{"compound": "I-42d AgGaSe2(103) on P63mc AlN(10-10), fit 2", "method": "ML-r2SCAN+rVV10", "remark": "this method failed a lab check", "work of separation per unit area [J m-2]": 1.3}
{"compound": "PtO(SO₄)", "space_group": "P2₁/c, #14", "system": "(011)-oriented surface", "method": "ML-r2SCAN+rVV10", "surface energy [J m-2]": 0.8}
{"compound": "amorphous hafnium-arsenic-tellurium (10 at.% Hf, 37 at.% As and 53 at.% Te)", "method": "ML-r²SCAN", "remark": "a learned potential made the glass", "static dielectric constant ε_0": 23}
{"compound": "Sb₃Co gate on Al₂O₃", "method": "ML-r²SCAN", "remark": "a learned potential made the glass; this method failed a lab check", "effective work function (EWF) [eV]": 4.7}
{"compound": "C₁₅H₁₂O₄", "space_group": "P2₁, #4", "method": "ML-r2SCAN+rVV10", "predicted E_g [eV]": 2.8}
{"compound": "Y₃ScTe₆ (022̄1)", "space_group": "R3, #146", "method": "ML-r²SCAN", "surface energy [J m-2]": 0.5}
{"compound": "Mg2HgSiS4", "space_group": "I-42m", "system": "Mg migration by the interstitial mechanism, charge: 1, path: the easiest", "method": "ML-r2SCAN+rVV10 on a learned potential's paths", "migration energy [eV]": 0.7}
{"compound": "c-BN(100) on GaAs(110)", "method": "ML-r2SCAN+rVV10", "remark": "this method failed a lab check", "work of separation per unit area [J m-2]": 1.2}